Surrogate-model predictions

h-boron nitride, W-for-B substitution paired with a vanadium interstitial by surrogate HSE06 => binding energy Eb (> 0 is attractive) for (W_B–vanadium_i) (q = +2) formed from W_B (q = +1) + vanadium_i (q = +1) 0.3 eV
gallium nitride, nearest-neighbor Mg_Ga–V_Ga pair by ML-estimated HSE06 (remark: shallow levels aren't counted) => (2-/3-) level relative to the valence band maximum 2.14 eV
baddeleyite-type hafnia, nearest-neighbor F_O–Na_i pair by ML-HSE06 => binding energy Eb (> 0 is attractive) for (F_O–Na_i) (q = -1) formed from F_O (q = 0) + Na_i (q = -1) 0.62 eV
diamond (carbon), nearest-neighbor Bi_C–C_i pair by ML-predicted HSE06 (remark: shallow levels aren't counted) => (+/0) level relative to the valence band maximum 2.11 eV
fluorite-type calcium fluoride [Fm-3m, cubic], Au_i migration, +3 charge state by ML-r²SCAN => migration barrier 2.2 eV
SiC [P63mc], Sr migration by the vacancy mechanism, 4H, on Si's site, paired with a vacancy of Si, charge +2 by estimated HSE06 => migration barrier 5.1 eV
aluminum nitride, nearest-neighbor C_N–K_i pair by ML-HSE06 => binding energy Eb (> 0 is attractive) for Fermi energy at mid-gap 0.92 eV
zinc selenide, nearest-neighbor In_Zn–Re_Zn pair by ML-HSE06 (remark: shallow levels aren't counted) => (+/0) level relative to the valence band maximum 2.01 eV
diamond cubic Si [Fd-3m], Fe on Si's site next to interstitial O by surrogate HSE06 (remark: shallow levels aren't counted) => (+/0) level's depth below the conduction band minimum 0.86 eV
rhombohedral lithium tantalate [R3c, rhombohedral], Au_i migration, +2 charge state by ML-r²SCAN => migration barrier 1.61 eV
monoclinic zirconium dioxide, nearest-neighbor V_Zr–Li_i pair by ML-HSE06 => binding energy Eb (> 0 is attractive) for Fermi energy at mid-gap 3.14 eV
beta-silicon nitride [P6_3/m, hexagonal], nearest-neighbor Re_Si–Si_N pair by estimated HSE06 (remark: shallow levels aren't counted) => (3+/2+) level relative to the valence band maximum 0.66 eV
cubic scandia [Ia-3, cubic], nearest-neighbor N_O–Ta_Sc pair by ML-HSE06 => binding energy Eb (> 0 is attractive) for (N_O–Ta_Sc) (q = 0) formed from N_O (q = -1) + Ta_Sc (q = +1) 0.88 eV
zircon-type ZrSiO4 [I4_1/amd, tetragonal], Zn_i migration, +2 charge state by ML-r²SCAN => migration barrier 0.12 eV
zinc-blende GaAs [F-43m], Cu on Ga's site next to Mn on Ga's site by ML-predicted HSE06 (remark: shallow levels aren't counted) => (+/0) level relative to the valence band maximum 0.07 eV
α-aluminum oxide [R-3c, rhombohedral], nearest-neighbor Zn_Al–F_i pair by ML-predicted HSE06 => binding energy Eb (> 0 is attractive) for (Zn_Al–F_i) (q = +2) formed from Zn_Al (q = +1) + F_i (q = +1) 0.09 eV
bixbyite In2O3 [Ia-3], Ag on In's site next to P on O's site by surrogate HSE06 => binding energy Eb (> 0 is attractive) for (Ag_In–P_O) (q = +4) formed from Ag_In (q = -1) + P_O (q = +5) 4.14 eV
zinc-blende SiGe [F-43m], Mg on Si's site next to P on Ge's site, an ordered alloy by ML-HSE06 => binding energy Eb (> 0 is attractive) for neutral defects 2.04 eV
alpha-quartz SiO2 [P3221], As on Si's site next to interstitial K by surrogate HSE06 (remark: shallow levels aren't counted) => (0/2-) level relative to the valence band maximum 7.1 eV
ceria (cerium dioxide) [Fm-3m, cubic], nearest-neighbor Mg_Ce–Cl_i pair by ML-estimated HSE06 (remark: shallow levels aren't counted) => (+/0) level relative to the valence band maximum 1.14 eV
ZnS [F-43m], W migration by the vacancy mechanism, zinc-blende, on Zn's site, paired with a vacancy of Zn, charge -2 by estimated HSE06 => migration barrier 1.75 eV
HZO [Pc, monoclinic], nearest-neighbor Lu_Hf–Sr_Zr pair, an ordered alloy by surrogate HSE06 (remark: shallow levels aren't counted) => (-/3-) level relative to the valence band maximum 1.46 eV
CoSi2 [Fm-3m], O migration by the vacancy mechanism, fluorite-type, on Co's site, paired with a vacancy of Co by ML-estimated r²SCAN => migration barrier 3.38 eV
wurtzite BeO [P63mc], interstitial Cr next to interstitial N by surrogate HSE06 => binding energy Eb (> 0 is attractive) for neutral defects 4.39 eV
hexagonal La2O3 [P-3m1], Br on O's site next to Sr on La's site by surrogate HSE06 => binding energy Eb (> 0 is attractive) for (Br_O–Sr_La) (q = +3) formed from Br_O (q = +3) + Sr_La (q = 0) 0.58 eV
tetragonal STO [I4/mcm, tetragonal], nearest-neighbor Y_Sr–Y_Sr pair by ML-HSE06 => binding energy Eb (> 0 is attractive) for Fermi energy at mid-gap -0.17 eV
anatase TiO2 [I41/amd], Mn on Ti's site next to interstitial Na by ML-estimated HSE06 => binding energy Eb (> 0 is attractive) for Fermi energy at mid-gap 0.06 eV
hafnon (hafnium silicate), nearest-neighbor Mg_Si–Y_Si pair by estimated HSE06 (remark: shallow levels aren't counted) => (-/2-) level relative to the valence band maximum 2.11 eV
CuAu-type InGaAs2, nearest-neighbor K_In–Te_As pair, an ordered alloy by ML-predicted HSE06 (remark: shallow levels aren't counted) => (+/0) level relative to the valence band maximum 0.02 eV
platinum, Ge–vacancy pair moving on the Pt sublattice by ML-estimated r²SCAN => migration barrier 1 eV
disilicon dinitride oxide [Cmc2_1, orthorhombic], nearest-neighbor O_Si–Sn_Si pair by surrogate HSE06 => binding energy Eb (> 0 is attractive) for (O_Si–Sn_Si) (q = -6) formed from O_Si (q = -4) + Sn_Si (q = -2) -1.31 eV
zinc oxide, nearest-neighbor Ti_Zn–H_i pair by ML-estimated HSE06 => binding energy Eb (> 0 is attractive) for (Ti_Zn–H_i) (q = +3) formed from Ti_Zn (q = +2) + H_i (q = +1) -0.92 eV